According to ML-r²SCAN, the Ge–Zn antisite pair in Heusler Co<sub>2</sub>ZnGe (charge: 0) has a swap energy ΔE<sub>swap</sub> for two nearby atoms of 0.4 eV.
At the ML-HSE06 level, an interstitial Li atom (Li<sub>i</sub>) in Sc<sub>2</sub>WN<sub>4</sub> (Fddd) (remark: further charges may be stable) shows a (+/0) charge transition level above the VBM of 2.1 eV.
According to ML-r²SCAN, Ti<sub>3</sub>Cd<sub>3</sub>O (Fd-3m) has a formation energy from the elements of -0.7 eV per atom.
At the ML-r²SCAN level, Si at infinite dilution in Pd (P6<sub>3</sub>/mmc) shows a solution energy relative to the elemental solute of -1.9 eV.
At the ML-HSE06 level, a Ga-on-As substitution (Ga<sub>As</sub>) in Cd<sub>2</sub>GeSiAs<sub>4</sub> (I-4) (remark: further charges may be stable) shows an acceptor ionization energy (0/−) of 0.5 eV.
At the ML-r2SCAN with HSE06 band edges level, an O vacancy defect (Vac<sub>O</sub>) in Ra<sub>2</sub>TiO<sub>4</sub> (I4/mmm) (at the chemical potential limit most favorable to the defect) (remark: further charges may be stable) shows a formation energy with the Fermi level at midgap of -2.5 eV.
At the ML-r2SCAN+rVV10 level, Cs<sub>2</sub>LiInP<sub>2</sub> (Ibam) shows a modulus of rigidity (G) of 15 GPa.
According to ML-HSE06+SOC, a CdSe<sub>0.1875</sub>S<sub>0.8125</sub>/In<sub>0.875</sub>Al<sub>0.125</sub>As<sub>0.0625</sub>P<sub>0.9375</sub> heterostructure, pseudomorphic on InP(110) (remark: this method failed a lab check) has a valence band offset ΔE<sub>v</sub> (positive if lower in the second layer) of -0.8 eV.
According to ML-r²SCAN, the (001) facet of Pd<sub>4</sub>SnAg (Imm2) has a γ<sub>surf</sub> of 1.3 J m⁻².
At the ML-r2SCAN+rVV10 level, P63/mmc TlInS2(10-12) on Fm-3m LiF(100) (remark: this method failed a lab check) shows a work of separation (WoS) of 0.2 J m⁻².
According to ML-r2SCAN+U, Mn2AlTaO6 (R3) (at 300 K) has an isotopically pure κ<sub>ph</sub> of 6 W/mK.
At the ML-r²SCAN level, a film of ZrGe on Ga<sub>2</sub>AsP (001) shows an interface energy per unit area of 0.4 J m⁻².